Q: What does ML-DFT-r2SCAN give for Zn and Au on each other's sites in Zn3Au [Pm-3m] (charge: 0)?
A: The site-exchange energy for two neighboring atoms is 0.25 eV.

Q: What does ML-DFT-r2SCAN give for BaSr₃CoAgSn [P1]?
A: The room-temperature resistivity is 133 μΩ-cm.

Task: estimate the ML-r2SCAN+rVV10 result for Bi(0001) on a ZrO2-terminated cubic perovskite-structured BaZrO₃(001) substrate (remark: this method failed a lab check).
Answer: W_sep 0.40 J/m2

Q: What does ML-r2SCAN+D4 give for the (001) surface of PuVO3(MnO4)(SeO4) [P-1]?
A: The valence band maximum below the vacuum level is 8.45 eV.

Q: What does ML-DFT-r2SCAN give for amorphous In₁₉Ge₆Te₅₇Se₁₈ (at.%) (remark: a learned potential made the glass)?
A: The εs is 26.7.

Q: What does ML-r2SCAN+rVV10 give for Co₂FeAl(100) deposited on Ar(111), coincidence cell 4 (remark: this method failed a lab check)?
A: The W_sep is 0.13 J/m2.

Task: estimate the ML-DFT-r2SCAN result for the (20-1) surface of Hf2CuLi2 [C2/m].
Answer: work function 3.09 eV

Task: estimate the ML-DFT-HSE06 result for SrKPoF [P4/nmm].
Answer: estimated bandgap 2.63 eV